Ni(111) deposited on Al-terminated AlB$_{2}$(0001) (aluminium diboride type) by ML-r2SCAN+rVV10 (remark: this method failed a lab check) => work of adhesion (at most twice the metal's surface energy) 4.10 J/m²
intermetallic YAcZn$_{2}$ (space group No. 164) by ML-DFT (r2SCAN) => density 7.04 g/cm³